Estimated by a model fitted to DFT

At the surrogate HSE level, Cl on O's site next to Zr on In's site in bixbyite In2O3 [Ia-3] shows a complex binding energy (positive if bound) for (Cl(O)-Zr(In))•• formed from Cl(O)• + Zr(In)• of -0.59 eV. According to estimated HSE, Li on Hf's site next to Na on Hf's site in HfO2 [Pca21] has a complex binding energy (positive if bound) for (Li(Hf)-Na(Hf))′′′′ formed from Li(Hf)′ + Na(Hf)′′′ of 0.5 eV. According to estimated HSE, the Clᵢ-Liᵢ complex in diamond cubic Si [Fd-3m, No. 227] has a complex binding energy (positive if bound) for p-type limit, E_F = E_v of -0.04 eV. According to ML-predicted HSE, the In(Zr)-Nᵢ complex in monoclinic ordered Hf₀.₅Zr₀.₅O₂ [Pc, No. 7] (an ordered alloy) has a complex binding energy (positive if bound) for Fermi level at the host's own trapped hole's level of 0.01 eV. At the estimated HSE level, the Bi(C)-V(C) complex in 3C-SiC [F-43m, No. 216] shows a complex binding energy (positive if bound) for neutral defects of 2.59 eV. According to ML-HSE, the Al(Si)-Sc(Si) complex in tetragonal HfSiO₄ [I4₁/amd, No. 141] has a complex binding energy (positive if bound) for (Al(Si)-Sc(Si))′′ formed from Al(Si)′ + Sc(Si)′ of -0.39 eV. According to ML-HSE, the Na(Ga)-S(N) complex in wurtzite GaN [P6₃mc, No. 186] has a complex binding energy (positive if bound) for (Na(Ga)-S(N))• formed from Na(Ga)× + S(N)• of 0.74 eV. According to ML-HSE, the Re(Ga)-Sr(Ga) complex in monoclinic InGaZnO₄ [P2/m, No. 10] (an ordered alloy) has a complex binding energy (positive if bound) for (Re(Ga)-Sr(Ga))•• formed from Re(Ga)••• + Sr(Ga)′ of 1.11 eV.